# Learned estimates of DFT results (not simulated directly)

| Formula | Space group | Case | Theory | Remark | Result |
|---|---|---|---|---|---|
| CdV3O8 | P21/m | neutral O vacancy, O-rich | ML-r²SCAN+U | - | energy of formation 2.64 eV |
| W₃Au on a-Al₂O₃, with 4.5 interfacial O atoms per nm² | - | - | ML-r2SCAN | a learned potential made the glass | W_sep (unrelaxed) 2.10 J/m^2 |